Q: What does ML-HSE06 + SOC give for GaAs/In0.375Ga0.625P on GaAs0.5P0.5(110) (remark: this method failed a lab check)?
A: The CBO (In0.375Ga0.625P − GaAs) is 0.09 eV.

Task: estimate the ML-HSE06 + SOC result for a GaAs1−xPx (x = 0.375)/AlxGa1−xAs (x = 0.6875) heterostructure, pseudomorphic on GaAs(001) (remark: this method failed a lab check).
Answer: CBO (Al0.6875Ga0.3125As − GaAs0.625P0.375) 0.05 eV

Q: What does ML-HSE06 + SOC give for an Al0.5625Ga0.4375P0.6875Sb0.3125/Ge heterostructure, pseudomorphic on GaAs(110) (remark: this method failed a lab check)?
A: The CBO (Ge − Al0.5625Ga0.4375P0.6875Sb0.3125) is -0.05 eV.

Task: estimate the ML-HSE06 + SOC result for an InAs1−xSbx (x = 0.0625)/In0.125Al0.4375Ga0.4375Sb heterostructure, pseudomorphic on InP(001) (remark: this method failed a lab check).
Answer: CBO (In0.125Al0.4375Ga0.4375Sb − InAs0.9375Sb0.0625) 1.07 eV

Task: estimate the ML-HSE06 + SOC result for an AlAs1−xSbx (x = 0.375)/CdS0.375Se0.0625Te0.5625 heterostructure, pseudomorphic on GaSb(001) (remark: this method failed a lab check).
Answer: CBO (CdS0.375Se0.0625Te0.5625 − AlAs0.625Sb0.375) -0.53 eV

Q: What does ML-HSE06 + SOC give for an InAs1−xPx (x = 0.125)/In0.5Al0.5As0.4375P0.5625 heterostructure, pseudomorphic on InP(001) (remark: this method failed a lab check)?
A: The CBO (In0.5Al0.5As0.4375P0.5625 − InAs0.875P0.125) is 0.86 eV.

Task: estimate the ML-HSE06 + SOC result for Al0.25Ga0.75P/AlP on In0.1875Al0.8125P(001) (remark: this method failed a lab check).
Answer: CBO (AlP − Al0.25Ga0.75P) -0.37 eV

Task: estimate the ML-HSE06 + SOC result for an In0.875Ga0.125As0.25P0.75/CdxMg1−xS (x = 0.8125) heterostructure, pseudomorphic on InP(001) (remark: this method failed a lab check).
Answer: CBO (Cd0.8125Mg0.1875S − In0.875Ga0.125As0.25P0.75) 0.10 eV

Q: What does ML-HSE06 + SOC give for an AlxGa1−xN (x = 0.5)/In0.1875Al0.375Ga0.4375N heterostructure, pseudomorphic on AlN(0001) (remark: this method failed a lab check)?
A: The CBO (In0.1875Al0.375Ga0.4375N − Al0.5Ga0.5N) is -0.80 eV.

Task: estimate the ML-HSE06 + SOC result for Hg0.1875Cd0.125Mg0.6875S/In0.1875Al0.3125Ga0.5As on GaAs(001) (remark: this method failed a lab check).
Answer: CBO (In0.1875Al0.3125Ga0.5As − Hg0.1875Cd0.125Mg0.6875S) 0.35 eV

Q: What does ML-HSE06 + SOC give for an In0.4375Al0.5625As0.625P0.375/GaAs heterostructure, pseudomorphic on GaAs(001) (remark: this method failed a lab check)?
A: The CBO (GaAs − In0.4375Al0.5625As0.625P0.375) is -0.21 eV.

Q: What does ML-HSE06 + SOC give for an AlxGa1−xAs (x = 0.125)/AlxGa1−xP (x = 0.8125) heterostructure, pseudomorphic on Ge(110) (remark: this method failed a lab check)?
A: The CBO (Al0.8125Ga0.1875P − Al0.125Ga0.875As) is -0.18 eV.

Q: What does ML-HSE06 + SOC give for an AlSb/In0.1875Ga0.8125As0.375Sb0.625 heterostructure, pseudomorphic on GaSb(110) (remark: this method failed a lab check)?
A: The CBO (In0.1875Ga0.8125As0.375Sb0.625 − AlSb) is -0.94 eV.

Task: estimate the ML-HSE06 + SOC result for Si0.96875Sn0.03125/Si0.875Ge0.0625Sn0.0625 on Si0.1875Ge0.8125(001) (remark: this method failed a lab check).
Answer: CBO (Si0.875Ge0.0625Sn0.0625 − Si0.96875Sn0.03125) 0.12 eV

Task: estimate the ML-HSE06 + SOC result for In0.375Al0.625As/In0.25Al0.75As0.4375Sb0.5625 on Si0.25Ge0.75(001) (remark: this method failed a lab check).
Answer: CBO (In0.25Al0.75As0.4375Sb0.5625 − In0.375Al0.625As) -0.15 eV

Q: What does ML-HSE06 + SOC give for a ZnS1−xTex (x = 0.625)/AlP1−xSbx (x = 0.625) heterostructure, pseudomorphic on InP(001) (remark: this method failed a lab check)?
A: The CBO (AlP0.375Sb0.625 − ZnS0.375Te0.625) is -0.04 eV.